Surrogate-model predictions

With ML-estimated DFT-HSE06, we obtain for a Re dopant on a Hf site next to a W dopant on a Hf site in monoclinic HfO₂ (remark: shallow levels aren't counted) a transition level (4+/5+) above Ev of 1.44 eV.

With surrogate DFT-HSE06, we obtain for Si on the C site next to a Sn dopant on a C site in 4H-SiC [#186] (remark: shallow levels aren't counted) a donor level (0/+) above Ev of 1.18 eV.